To the reader: each result here is what a machine-learned model estimates the named functional would give, not a calculation or measurement. Some random noise has been added.

Applied to a single S3V defect in germanium with the C_i defect attached (remark: all defects neutral), ML-HSE06 gives the interstitial trapping energy as 1.5 eV.
In this work, the binding energy (separated minus paired, all defects neutral) for a complex of the Zr interstitial and substitutional Ba on the Ge site at nearest-neighbour separation in germanium at the ML-HSE06 level is 2.65 eV.
Going by ML-HSE06, the neutral-pair binding energy (positive when the pair is more stable than its separate neutral parts) for In on a host lattice site next to interstitial Al in silicon should be 1.87 eV.
We consider a defect pair in β-Ga2O3 with Mo substituting for Ga next to the Fe_i defect, for which the ML-HSE06 pair dissociation energy (energy needed to split the neutral pair into isolated neutral defects) is 0.2 eV.
Evaluating the pair binding energy (neutral charge states, negative if unbound) for P on the O sublattice directly beside the C_Sn substitutional defect in rutile SnO2 with ML-HSE06 gives 3.5 eV.
ML-HSE06 puts the binding energy (drop in energy from two distant neutral defects to one neutral pair) for GeO2 (P3121) containing one Zr atom in place of a host Ge atom and Sn at a site normally held by Ge as nearest neighbours at 0.4 eV.
Question: For an interstitial Na atom bound to a single Te3V defect in Ge (remark: all defects neutral), what is the interstitial trapping energy in ML-HSE06? Answer: 0.8 eV.
With the ML-HSE06 functional, the neutral binding energy (referenced to the two isolated neutral defects, positive if pairing is favoured) for the 1NN complex of W occupying one Ge site with F on the Si sublattice in SiGe works out to 2.77 eV.
The table lists the ML-r2SCAN interface segregation energy (lowest-energy interface site minus semiconductor bulk site) for LaB6 on Si(001) with the Pt interstitial at the interface (remark: an idealized interface) as -2.7 eV.
For the Fe interstitial at the interface that Si(001) forms with amorphous Hf0.5Zr0.5O1.45N0.36 (remark: an idealized interface; a learned potential made the glass), the interfacial segregation energy expected from ML-r2SCAN is -0.33 eV.
Within ML-r2SCAN+rVV10, the work of separation (relaxed separated slabs minus the joined interface, per unit area, with the impurity on its preferred side) for an overlayer of Ni(001) on Ta-ended ε-TaN-type TaN(0001) with H at 0.20 monolayer coverage at the buried interface (remark: this method has passed no lab check, and failed one on pairs that react) comes to 4.91 J/m².
